| Crystal | Symmetry | Theory | Valence-band spin-splitting coefficient α [eV Å] |
|---|---|---|---|
| SnS3O9 | Cm, no. 8 | ML-r2SCAN+SOC | 0.065 |
| ZnCoRbH6 | P312, no. 149 | ML-r2SCAN+SOC | 0.356 |
| antifluorite K2Po | - | ML-r2SCAN+SOC | 0.000 |
| Al11Ga7Sb9As9 | I4mm | ML-r2SCAN+SOC | 0.103 |
| ordered GeCl0.5Br1.5 | P321, no. 150 | ML-r2SCAN+SOC | 0.195 |
| Ba8As3SbBr4 | R-3m, no. 166 | ML-r2SCAN+SOC | 0.000 |
| LuBaLiO3 | Cmcm, no. 63 | ML-r2SCAN+SOC | 0.000 |
| InBi3Se6 | Cmc2_1, no. 36 | ML-r2SCAN+SOC | 0.409 |
| ordered SrCdHg2Te1.6Se2.4 | Aea2, no. 41 | ML-r2SCAN+SOC | 0.220 |
| Pt2YGdF14 | P2_1/c, no. 14 | ML-r2SCAN+SOC | 0.000 |
| La2Te4SO14 | P-1, no. 2 | ML-r2SCAN+SOC | 0.000 |
| AlAs3S5Cl4 | P2_1/m, no. 11 | ML-r2SCAN+SOC | 0.000 |